Estimates, from a fitted model

For each compound: ML-estimated heat of formation [eV/atom]; ML-estimated total thermal conductivity [W/(cm K)]; ML-estimated point of fusion [kelvin]; ML-estimated Debye temperature [kelvin]; ML-estimated average volume per atom [Å³]
InCl3 (indium chloride) | -1.40 0.017 680 166 26.5
hexagonal Ni3W intermetallic [P63/mmc, No. 194] | -0.09 0.23 1800 397 11.86
As2PbPt5 | -0.28 0.12 1200 191 17.24
Ge0.2Pt0.8C | 0.27 0.16 1400 298 12.55
Pt2Se (platinum selenide) | -0.14 0.20 1400 219 17.51
MnZn3N (manganese zinc nitride) | -0.15 0.09 1100 366 13.09
LaAl0.26Ni4.74 [P6/mmm] | -0.28 0.26 1600 372 14.46
La0.85Y0.15F3 (lanthanum yttrium fluoride) | -4.43 0.027 1500 356 13.75